Machine-learning estimates for real and hypothetical materials

Formula, Space group, System, Theory, Result
(5 1 -2) Cu5Lu2Sc2 surface, "C2/m, no. 12", -, an ML model of the study of adsorption in HSE06 (starting from r2SCAN+rVV10's structures), E_ads(H) from HSE06 -0.95 eV
(11-21) GeY2 surface, "P-62m, no. 189", -, ML-r2SCAN meta-GGA, DFT-r2SCAN adsorption energy of atomic fluorine -3.62 eV
(1 0 0) Au2CuSr3 surface, "Pnma, no. 62", -, ML-RPBE, energy of carbon adsorption with the revised Perdew–Burke–Ernzerhof (RPBE) functional 3.50 eV
(1 1 1) CuPt4Te8 surface, "F-43m, no. 216", -, ML-RPBE, E_ads of CO (RPBE) -0.69 eV
(10-10) AlNaP2S6 surface, "P-31c, no. 163", -, ML-RPBE, energy of oxygen adsorption with the revised Perdew–Burke–Ernzerhof (RPBE) functional 1.41 eV
(1 0 1) GeIr8 surface, "I4/mmm, no. 139", -, ML-RPBE, E_ads of CO (RPBE) -1.85 eV
(1 0 4) MnO4Sr3 surface, "P-4c2, no. 116", -, ML-RPBE, energy of hydrogen adsorption with the revised Perdew–Burke–Ernzerhof (RPBE) functional -0.07 eV
(1 1 2) CuO4Tc surface, "Cmcm, no. 63", -, ML-r2SCAN meta-GGA, r2SCAN-calculated adsorption energy E_ads for OOH 4.41 eV
(1 2 1) Cu4Ga4Tm3 surface, "Immm, no. 71", -, ML-RPBE, energy of hydrogen adsorption with the revised Perdew–Burke–Ernzerhof (RPBE) functional -0.44 eV
(01-13) CIn2V2 surface, "P-3m1, no. 164", -, an ML model of the study of adsorption in HSE06 (starting from r2SCAN's structures), E_ads(S) from HSE06 -1.87 eV
Cu10In7, P-3, (0001) surface, ML-r2SCAN meta-GGA, r2SCAN-calculated adsorption energy E_ads for CO -0.79 eV
(1 3 0) AsGePr2 surface, "Cmcm, no. 63", -, an ML model of the study of adsorption in HSE06 (starting from r2SCAN's structures), E_ads(Cl) from HSE06 -2.17 eV
(0 1 0) Hf3N4Sc surface, "Cmmm, no. 65", -, ML-RPBE, energy of nitrogen adsorption with the revised Perdew–Burke–Ernzerhof (RPBE) functional 0.59 eV
YZrMn22B2, P1, (010) surface, an ML model of the study of adsorption in HSE06 (starting from r2SCAN's structures), E_ads(H) from HSE06 -0.92 eV
(2 1 0) BiInPd surface, "Pnma, no. 62", -, ML-r2SCAN meta-GGA, DFT-r2SCAN adsorption energy of atomic hydrogen 0.13 eV
(1 1 0) Cs2NiRh29S4 surface, "P1, no. 1", -, ML-r2SCAN meta-GGA, DFT-r2SCAN adsorption energy of atomic hydrogen -0.70 eV
(0 1 0) Ba4IrO8 surface, "C2/m, no. 12", -, an ML model of the study of adsorption in HSE06+D4 (starting from r2SCAN's structures), NH3 adsorption energy (HSE06+D4) -1.10 eV
Zr2Pt9Al, P4/mmm, (104) surface, ML-r2SCAN meta-GGA, DFT-r2SCAN adsorption energy of atomic fluorine -1.30 eV
(0 0 1) Cr3N3O surface, "I-4, no. 82", -, an ML model of the study of adsorption in HSE06+D4 (starting from r2SCAN+rVV10's structures), energy of adsorption of sulfur from D4-corrected HSE06 -0.79 eV
Rb2BaSnO4, I-4, (102) surface, an ML model of the study of adsorption in HSE06+D4 (starting from r2SCAN's structures), energy of adsorption of hydrogen from D4-corrected HSE06 -0.37 eV
NbTl5Te5, P-6m2, (10-12) surface, ML-RPBE, energy of hydrogen adsorption with the revised Perdew–Burke–Ernzerhof (RPBE) functional 0.42 eV
(1 3 0) C2Cr2Hf surface, "Cmcm, no. 63", -, ML-RPBE, energy of hydrogen adsorption with the revised Perdew–Burke–Ernzerhof (RPBE) functional -0.63 eV
(0 1 0) Ge3La3Pd surface, "Imm2, no. 44", -, an ML model of the study of adsorption in HSE06+D4 (starting from r2SCAN's structures), energy of adsorption of oxygen from D4-corrected HSE06 -1.96 eV
(0 1 -1) BeNa2SiTe4 surface, "P1, no. 1", -, ML-RPBE, E_ads of OH (RPBE) 0.05 eV
(1 0 2) AsCa8Eu3Pt3Tl2 surface, "P4/mmm, no. 123", -, ML-RPBE, energy of hydrogen adsorption with the revised Perdew–Burke–Ernzerhof (RPBE) functional -0.59 eV
(0 0 1) B2NbW surface, "Amm2, no. 38", -, ML-RPBE, E_ads of OH (RPBE) -0.88 eV
(0 1 0) Ga3GeSm2 surface, "Pmm2, no. 25", -, an ML model of the study of adsorption in HSE06 (starting from r2SCAN's structures), ΔE_ads(CO) at the HSE06 level -1.08 eV
(0 1 0) C3Co22Sc7Si15Sn3 surface, "Amm2, no. 38", -, ML-RPBE, E_ads of OH (RPBE) -1.05 eV
(21-30) Fe2IrSn3Ta3 surface, "P6_3mc, no. 186", -, an ML model of the study of adsorption in HSE06+D4 (starting from r2SCAN's structures), energy of adsorption of sulfur from D4-corrected HSE06 -3.03 eV
(1 2 0) AsScZr2 surface, "P4_2/n, no. 86", -, ML-RPBE, energy of hydrogen adsorption with the revised Perdew–Burke–Ernzerhof (RPBE) functional -1.11 eV
La3Ag5Zn6, Immm, (123) surface, an ML model of the study of adsorption in HSE06+D4 (starting from r2SCAN's structures), OH adsorption energy (HSE06+D4) -1.83 eV
(01-15) AlCo3Ga4Rh2 surface, "R-3m, no. 166", -, ML-RPBE, energy of hydrogen adsorption with the revised Perdew–Burke–Ernzerhof (RPBE) functional -0.38 eV